Estimates, from a fitted model

For each compound: ML-estimated fundamental gap [electronvolts]; ML-estimated bulk modulus B [GPa]; ML-estimated volume per atom V₀ [Å³]
HgCl₀.₉₆I₀.₀₄ 3.33, 17.8, 28
As₄STl₄Zn 0.50, 40.7, 27
FeN₂C₂O₀.₁₅S₁.₈₅ 3.18, 22.2, 17.1
Gd₂TeO₁.₄S₀.₆ 2.18, 75, 21
AgAs₂EuY 0.60, 59, 24
YBa2VN4 (Pmn21) 1.93, 87, 17.7
Ti10GePb3O25 3.08, 127, 11.9
AsCaKO₄ 5.43, 57, 15.1
Fe₀.₀₅Be₀.₉₅O 5.14, 187, 7.8
BN2Sm 3.18, 152, 11.9
ZnI₀.₁Br₁.₉O₆ 4.60, 21.2, 14.9
CsDy0.0672Tl0.7728Cl3 2.46, 14.6, 33
V6.65P0.35O13 0.62, 187, 10.3
B₂Se₃ 2.29, 18.3, 22
Zn₀.₁Sr₀.₉N₆ 4.30, 38.8, 14.7
Br₃Na₃O₁₄P₂ 5.15, 30.5, 14.2
CrCd6As4P 0.32, 62, 23
Ga₆P₅Sb 1.81, 81, 22
SnTe0.96S0.04 0.24, 37.8, 32
Nd0.04La1.96MoO6 3.58, 96, 15.0
Sr₂Sb₂S₂.₇Se₀.₃O₂ 2.09, 37.6, 23
Ag₃Dy₂RbS₅ 2.33, 56, 23
La4GeSe4 0.69, 61, 29
Ba₂.₉₂Co₀.₀₈MnSb₂O₉ 2.53, 116, 14.4